Estimates, from a fitted model

For each compound: ML-estimated band gap [eV]; ML-estimated volume per atom [Å³ per atom]; ML-estimated highest phonon frequency [cm⁻¹]; ML-estimated heat conductivity [W/mK]; ML-estimated modulus of compression [gigapascals]
Gd₂Ga₂CuSi₂O₁₁ is 3.57, 11.8, 1017, 2.8, 138
Pb0.2Sn0.8F4 is 5.13, 13.5, 677, 2.7, 33.9
Dy₀.₀₈Tb₁.₉₂S₃ is 2.58, 22, 338, 1.5, 86
Rb₆TiTe₂Cl₁₈ is 2.21, 29, 337, 0.48, 14.9
MgAl₂Te₄ is 2.67, 31, 345, 2.3, 32.2
Ba2Sb2Se5 (Pbca) is 1.37, 31, 218, 0.65, 30.2
RbTaSe₂ is 1.03, 24, 254, 2.5, 67
Sr₀.₃₇La₀.₆₃Ti₀.₉Fe₀.₁O₃ is 1.94, 12.4, 793, 1.8, 152
Li₀.₁SmCu₀.₉S₂ is 2.10, 19.3, 354, 1.1, 79
MgCd₁.₉Zn₀.₁Ba₂Te₅ is 1.88, 34, 230, 0.54, 33.8
SrSnS₂ (Pnma, No. 62) is 1.98, 26, 270, 1.3, 43.6
Sr₇NiO₈ is 3.29, 16.2, 447, 2.4, 102
La₆Ti₂Se₈O₅ (P2₁/m, No. 11) is 0.51, 22, 539, 1.3, 65
Tb₁.₁Ga₀.₉NaS₃.₅ is 2.93, 23, 382, 1.3, 40.9
Ni₀.₅₅Sn₀.₄₅Se is 0.49, 20, 237, 3.4, 61
Ge₀.₇₅Si₀.₂₅O₂ is 5.74, 12.7, 1053, 7.3, 55